compound & space group & case & theory & remark & result \\
\hline
Cu$_{4}$Bi$_{2}$O & P1, no. 1 & - & ML-r2SCAN+rVV10 & - & formation energy per atom -0.19 eV/atom \\
MnIn2O4 & Fd-3m & at 300 K & ML-r2SCAN+U & - & κ$_{L}$ (isotopically pure) 20.2 W/(m·K) \\
LaHf on amorphous HfO$_{2}$ & - & - & ML-r²SCAN & a learned potential made the glass; this method failed a lab check & gate electrode EWF 3.30 eV \\
Mg3Sc2Fe15C5 & P1 & - & ML-r²SCAN & without LO-TO splitting & top zone-centre optical mode 761 cm^-1 \\
ZnTe (110) [F-43m] on CaPdF$_{6}$ (01-12) [R-3] & - & - & ML-r2SCAN+rVV10 & this method failed a lab check & separation work 0.58 J m-2 \\
BaZnSe$_{2}$ & Pmn2$_{1}$, no. 31 & - & ML-HSE & - & estimated energy gap 2.00 eV \\
amorphous B83P17 oxide & - & - & ML-r2SCAN+rVV10 & a learned potential made the glass & formation energy per atom (E$_{form}$) -2.48 eV/atom \\
Sr3P4 & Fdd2 & - & ML-r2SCAN+rVV10 & - & average linear thermal expansivity at T = 300 K 12.7 10⁻⁶/K \\
Al0.375Ga0.625As0.6875P0.3125/In0.4375Ga0.5625As on In0.875Ga0.125P(001) & - & - & ML-HSE06+SOC & this method failed a lab check & valence band lineup (Al$_{0.375}$Ga$_{0.625}$As$_{0.6875}$P$_{0.3125}$ measured from In$_{0.4375}$Ga$_{0.5625}$As) -0.16 eV \\
Si$_{28}$B$_{4}$C$_{31}$ & P-43m, no. 215 & - & ML-r²SCAN & without LO-TO splitting & top zone-centre optical mode 1003 cm^-1 \\
Al9Ga2Ge10Pt2 & I4mm & - & ML-r²SCAN & - & modulus of elasticity in shear 37.4 GPa \\
Hf2O3Te & Pcca & - & ML-r2SCAN+rVV10 & - & bulk modulus B 86 GPa \\